formula & symmetry & theory & hole effective mass in the ab plane [m_0] \\
\hline
Ho2Cr2O7 & I41/a & ML-r²SCAN+U & 2.99 \\
CsK2Ag3Sb2 & R-3m & ML-r²SCAN+rVV10 & 0.75 \\
CuLiNa2Se4S & I-4, tetragonal & ML-r²SCAN+rVV10 & 1.53 \\
BiAsS2 & R3m, rhombohedral & ML-r²SCAN+rVV10 & 0.87 \\
Ag4Sr2SbSCl9 & P3m1, trigonal & ML-r²SCAN+rVV10 & 1.48 \\
AgIn2TaO6 & R3 & ML-r2SCAN & 4.9 \\
Al4NiMgO8 & R3m, rhombohedral & ML-r²SCAN+U & 9.3 \\
Cs3AtBr2 & P-3m1, trigonal & ML-r²SCAN+rVV10 & 3.1 \\
CaBa4Te5 & I4/mmm, tetragonal & ML-r²SCAN+rVV10 & 0.67 \\
PdRaF6 & R-3, rhombohedral & ML-r2SCAN & 7.0 \\
SrHfV2O8 & P-3m1 & ML-r2SCAN & 1.85 \\
GdAgS2 & P41212 & ML-r2SCAN & 1.29 \\
CrNb3Ti12Nd2O27 & R-3c, rhombohedral & ML-r²SCAN+U & 7.7 \\
FeCaFrCl6 & P312, trigonal & ML-r²SCAN+U+rVV10 & 7.1 \\
Sn2CsCl5 & I4/mcm, tetragonal & ML-r²SCAN+rVV10 & 2.54 \\
Sn2HgMgSb4 & I-4, tetragonal & ML-r²SCAN+rVV10 & 0.33 \\